an ML model of a learned potential predicts that amorphous Sc51Si30La19 oxide has a density ρ of 4.04 g cm⁻³.
ML-r²SCAN+U gives Sn2VO6 (space group Pnnm) an average electron effective mass of 4.6 m₀.
ML-HSE06 + SOC gives the junction between InAlAs (In content 56.25%) and AlGaSb (Al content 87.5%), coherently strained to (001)-oriented GaAs (remark: this method failed a lab check) a conduction band offset of the second layer with respect to the first layer of 0.00 eV.
ML-r²SCAN+rVV10 with HSE06 band edges predicts that Ba2ZnN2 (001) deposited on CaSb2O6 (10-12) has a valence band offset of the film with respect to the substrate of 4.18 eV.
ML-r²SCAN+rVV10 with HSE06 band edges gives YCuS2 (100) with a NiSb (10-11) overlayer (remark: this method failed a lab check) an E_c − E_F at the interface of 1.10 eV.
ML-r2SCAN meta-GGA predicts that the (1 1 1) surface plane of CaGe2Zn2 (space group No. 129) has a work function of 3.96 eV.
ML-r²SCAN+U+rVV10 predicts that VBr2·2H2O (space group C2/m) has an average electron effective mass of 1.92 m₀.
ML-r2SCAN meta-GGA gives Co4Ga8La (space group No. 139) a resistivity ρ at 300 K of 44.0 μΩ·cm.
ML-r2SCAN meta-GGA predicts that Ge3Nd4S12 (space group No. 10) has a formation energy from the elements of -1.48 eV/atom.
ML-r²SCAN+rVV10 gives a-Ti55B19O17H9 (ρ = 2.457 g/cm³) (remark: a learned potential made the glass) a per-atom formation energy of -0.94 eV/atom.
ML-r²SCAN+rVV10 gives AlGe4Bi3Se16 (space group Cmc21) an average electron effective mass of 0.69 m₀.
ML-r2SCAN meta-GGA predicts that Bi2MoO30Pb9Zr7 (space group No. 221) has a valence-band hole effective mass of 2.82 m₀.
ML-r²SCAN+rVV10 with HSE06 band edges gives Sn (100)/fluorite-type PbF2 (111) an E_c − E_F at the interface of 2.12 eV.
ML-HSE06 on a learned potential's paths gives Nb diffusion via vacancies in Cd2NbO6Sc (space group No. 14) (ion charge: 3, path: the easiest) an activation energy for migration of 2.98 eV.
ML-r²SCAN+U predicts that huntite-type yttrium chromium borate has an average electron effective mass of 3.5 m₀.
ML-r2SCAN meta-GGA gives Be in Ti at 750 K a GB segregation free energy of -0.38 eV.
ML-r²SCAN+rVV10 with HSE06 band edges predicts that P-3m1 AgScSe2(10-10) on Fm-3m SrSe(100) has a valence band offset of the film with respect to the substrate of 0.53 eV.
ML-r2SCAN meta-GGA gives Nb2WPd (space group Cmmm) a bulk elastic modulus of 219 GPa.
ML-HSE06 hybrid DFT gives Sn(PF6)F (space group P1) a predicted band gap of 6.30 eV.
ML-r2SCAN meta-GGA predicts that a-Se79Si16Te5 (remark: a learned potential made the glass) has a low-frequency dielectric constant of 7.7.
ML-r²SCAN+rVV10 gives SbSe2SiY4 (space group No. 35) a formation energy from the elements of -1.64 eV/atom.
ML-r2SCAN meta-GGA predicts that Ag2AlIr4MnPd5 (space group No. 139) has an ω_p of 3.85 eV.
ML-HSE06 + SOC predicts that MgS/Al0.25Ga0.75As on ZnSe(110) (remark: this method failed a lab check) has a valence band offset of the first layer with respect to the second layer of -2.42 eV.
ML-DFT (PBEsol) predicts that Cu2RuO6 (space group P321) has a bulk elastic modulus of 177 GPa.
ML-r2SCAN meta-GGA predicts that crystalline Ir3Pt on amorphous Al2O3 with 2 O/nm² between them (remark: a learned potential made the glass) has an unrelaxed interfacial separation energy per unit area of 1.44 J/m2.
ML-r²SCAN with HSE06 band edges predicts that La_Hg in HgMgS4Zn2 (space group No. 121) (at the defect's most favorable μ limit) (remark: further charges may be stable) has a formation energy with the Fermi level at midgap of 1.39 eV.
ML-r²SCAN+D3 gives a-S54Ge19As18Sb9 (remark: a learned potential made the glass) a ΔE_form of -0.17 eV/atom.
ML-r2SCAN meta-GGA predicts that CaGdPt (space group No. 62) has a shear modulus G of 20.1 GPa.
ML-r2SCAN meta-GGA predicts that FeS8Se8Zr7 (space group No. 187) has a predicted band gap of 0.00 eV.
ML-r2SCAN meta-GGA predicts that amorphous SiO2/HfO2 with an oxide layer of 50% Lu and 50% V, at 3.6×10¹⁴ cations/cm² (remark: a learned potential made the glass; this method failed a lab check; the HfO2 is largely crystalline) has a Vth change of -0.120 V.
ML-r²SCAN with HSE06 band edges predicts that Mg_Na in BNa2O3Rb (space group No. 59) (at the defect's most favorable μ limit) (remark: further charges may be stable) has a formation energy with the Fermi level at midgap of -0.09 eV.
ML-r²SCAN with HSE06 band edges gives As_Ge in calcium metagermanate (space group No. 62) (remark: further charges may be stable) a charge-state transition level (1+/0) referenced to the VBM of 3.68 eV.